| Crystal | Symmetry | Theory | Electron mass (along c) [m_e] |
|---|---|---|---|
| Nd2CaTiO6 | R-3 | ML-r2SCAN | 3.4 |
| Y5O4(TeO3)2Cl3 | C2/m | ML-r2SCAN | 1.90 |